Surrogate-model predictions

At the ML-r2SCAN+rVV10 level, Pm-3m LaPb3(110) on Pbam Ti9Se2(010) shows an ideal work of separation (W_sep) of 1.56 J/m^2.

At the ML-r2SCAN+rVV10 level, the LuMg(100)/tetragonal molybdenum dioxide (001) interface shows an ideal work of separation (W_sep) of 3.71 J/m^2.

At the ML-r2SCAN+rVV10 level, the ScRh₃(111)/silver(100) interface shows an ideal work of separation (W_sep) of 2.78 J/m^2.

According to ML-r2SCAN+rVV10, I4/m Nb21S8(110) on P63mc AlN(10-10) (remark: this method failed a lab check: work of separation) has an ideal work of separation (W_sep) of 2.28 J/m^2.

According to ML-r2SCAN+rVV10, thallium(0001)/niobium carbide (001) (remark: this method has passed no lab check, and failed one on pairs that react) has a separation work of 0.96 J/m^2.

At the ML-r2SCAN+rVV10 level, the tantalum trisulfide (10-1)/hafnium dihydride (112) interface shows an ideal work of separation (W_sep) of 2.25 J/m^2.

At the ML-r2SCAN+rVV10 level, the zinc germanium nitride (010)/lanthanum tantalate (001) interface shows an ideal work of separation (W_sep) of 0.97 J/m^2.

At the ML-r2SCAN+rVV10 level, vanadium(110)/yttrium tantalate (−111) (remark: this method failed a lab check: a work of adhesion's change between two substrates) shows a separation work of 2.17 J/m^2.

At the ML-r2SCAN+rVV10 level, the PdCu₃(100)/platinum(II) sulfide (110) interface (remark: this method failed a lab check: work of separation) shows an ideal work of separation (W_sep) of 2.22 J/m^2.

At the ML-r2SCAN+rVV10 level, the Co₂FeAl(111)/tin(IV) fluoride (001) interface (remark: this method failed a lab check: work of separation) shows an ideal work of separation (W_sep) of 1.17 J/m^2.

According to ML-r2SCAN+rVV10, P-31c Ti6O(0001) on Pm-3m LaPd3(111) has an ideal work of separation (W_sep) of 3.73 J/m^2.

According to ML-r2SCAN+rVV10, Im-3m Mo(100) on I4/mmm NbPd3(101) has an ideal work of separation (W_sep) of 5.26 J/m^2.

According to ML-r2SCAN+rVV10, the hexagonal niobium nitride (10-11)/SrP(10-10) interface (remark: this method failed a lab check: work of separation) has an ideal work of separation (W_sep) of 2.4 J/m^2.

At the ML-r2SCAN+rVV10 level, the molybdenum phosphide (10-10)/magnesium germanide (110) interface (remark: this method failed a lab check: work of separation) shows an ideal work of separation (W_sep) of 1.67 J/m^2.

At the ML-r2SCAN+rVV10 level, the dysprosium oxytelluride (103)/magnesium aluminate (110) interface shows an ideal work of separation (W_sep) of 1.42 J/m^2.

According to ML-r2SCAN+rVV10, the zirconium(0001)/TiRe(100) interface has an ideal work of separation (W_sep) of 5.67 J/m^2.